| Compound | Symmetry | Theory | Interband ε2 (1 eV) |
|---|---|---|---|
| ordered Sr2.5Ca0.5Zn2 | P4/mmm | ML-r2SCAN | 22.8 |